Output of a DFT surrogate for materials that may not exist

We ran ML-r2SCAN+rVV10 with HSE06 band edges on Fm-3m MgS(100) on R-3m La2GeI2(0001) and found that its VBO (film − the substrate) is -0.6 eV.
We ran ML-r2SCAN+rVV10 with HSE06 band edges on YVO4(100) [I4_1/amd]/InP(100) [F-43m] and found that its VBO (film − the substrate) is -3.6 eV.
When BaTe(100) [Fm-3m]/Nb2O5(100) [C2/c] is calculated with ML-r2SCAN+rVV10 with HSE06 band edges, the VBO (film − the substrate) is 3.4 eV.
When RbSmSe2(10-14) [R-3m]/BiPO4(0001) [P3_121] is calculated with ML-r2SCAN+rVV10 with HSE06 band edges (remark: 4f levels left out), the VBO (film − the substrate) is 2.3 eV.
When KTaO3(100) [Pm-3m]/GaAs(110) [F-43m] is calculated with ML-r2SCAN+rVV10 with HSE06 band edges, the VBO (film − the substrate) is -3.2 eV.
When MoTe2(0001) [P6_3/mmc]/AlAsO4(10-12) [P3_121], lattice match 2 is calculated with ML-r2SCAN+rVV10 with HSE06 band edges, the VBO (film − the substrate) is 4.0 eV.
When SrSb2O6(10-12) [P-31m]/MgGeAs2(001) [I-42d] is calculated with ML-r2SCAN+rVV10 with HSE06 band edges, the VBO (film − the substrate) is -3.7 eV.
We ran ML-r2SCAN+rVV10 with HSE06 band edges on R-3c CaCO3(10-11) on Pmc21 ScAlN2(100) [wurtzite (11-20)] and found that its VBO (film − the substrate) is -2.5 eV.
We ran ML-r2SCAN+rVV10 with HSE06 band edges on P63/mmc MoTe2(0001) on Pnma GeSe(001), fit 3 and found that its VBO (film − the substrate) is -0.3 eV.
We ran ML-r2SCAN+rVV10 with HSE06 band edges on KrF2(112) [I4/mmm]/HfGeTe4(010) [Cmc2_1] and found that its VBO (film − the substrate) is -3.5 eV.
We ran ML-r2SCAN+rVV10 with HSE06 band edges on P-1 In4Sn3O12(01-1) on F-43m BeS(100), fit 2 and found that its VBO (film − the substrate) is -1.9 eV.
When CaO(100) [Fm-3m]/CsS(011) [Immm] is calculated with ML-r2SCAN+rVV10 with HSE06 band edges, the VBO (film − the substrate) is -1.0 eV.
We ran ML-r2SCAN+rVV10 with HSE06 band edges on Ca3Ti2O7(100) [Cmc2_1]/InF3(10-14) [R-3c], lattice match 2 and found that its VBO (film − the substrate) is 3.1 eV.
We ran ML-r2SCAN+rVV10 with HSE06 band edges on Cs2HgO2(001) [I4/mmm]/HfO2(001) [P4_2/nmc] and found that its VBO (film − the substrate) is 4.8 eV.
We ran ML-r2SCAN+rVV10 with HSE06 band edges on CeO2(110) [Fm-3m]/SiO2(001) [P4_12_12] and found that its VBO (film − the substrate) is 0.6 eV.
We ran ML-r2SCAN+rVV10 with HSE06 band edges on Pm-3m K3AuO(110) on Pnma SrZrO3(010) and found that its VBO (film − the substrate) is 1.3 eV.